Machine-learning estimates, not calculations

ML-HSE06 run on HfO2 in Pca21, tungsten substitutional on hafnium next to a hafnium-site vacancy finished: association energy for W_Hf^{2+} + V_Hf^{-} -> (W_Hf–V_Hf)^{+} (positive if bound) = 0.82 eV